Machine-learning estimates, not calculations

According to estimated r2SCAN+rVV10, P63/mmc AgCoO2(0001) on R-3c AlF3(01-12) has an ideal work of separation of 0.4 J/m2.
According to estimated r2SCAN+rVV10, tetragonal W2B(001) deposited on trigonal CaMg2Sb2(0001) (remark: this method failed a lab check: work of separation) has an ideal work of separation of 2.1 J/m2.
At the estimated r2SCAN+rVV10 level, antiperovskite Ti3InN(100) deposited on hexagonal Zn(0001) shows an ideal work of separation of 2.3 J/m2.
According to estimated r2SCAN+rVV10, tetragonal PtS(101) deposited on monoclinic LaVO4(001) has an ideal work of separation of 0.7 J/m2.
At the estimated r2SCAN+rVV10 level, hexagonal Pd2Si(0001) deposited on hexagonal CrSb(0001) shows an ideal work of separation of 2.4 J/m2.
According to estimated r2SCAN+rVV10, cubic SrCl2(111) deposited on tetragonal AlInAs2(100) [zincblende (110)] has an ideal work of separation of 0.4 J/m2.
At the estimated r2SCAN+rVV10 level, trigonal Nd2O2S(0001) deposited on orthorhombic Ca2SnO4(010) shows an ideal work of separation of 1.4 J/m2.
At the estimated r2SCAN+rVV10 level, Fm-3m Pd(100) on I4mm Pb2ZrTiO6(110) [perovskite (100)] (remark: this method failed a lab check: work of separation) shows an ideal work of separation of 1.4 J/m2.
At the estimated r2SCAN+rVV10 level, B2 ErMg(100) deposited on tetragonal SrS2(001) (remark: this method failed a lab check: work of separation) shows an ideal work of separation of 3.1 J/m2.
According to estimated r2SCAN+rVV10, the interface between Ir(111) and MoSi2(110) (molybdenum disilicide type) (remark: this method has passed no lab check, and failed one on pairs that react) has an ideal work of separation of 4.6 J/m2.
At the estimated r2SCAN+rVV10 level, orthorhombic IrSi(010) deposited on cubic Li2S(110) (remark: this method failed a lab check: work of separation) shows an ideal work of separation of 1 J/m2.
According to estimated r2SCAN+rVV10, hexagonal Hf2S(0001) deposited on orthorhombic CsS(010) (remark: this method failed a lab check: work of separation) has an ideal work of separation of 1.8 J/m2.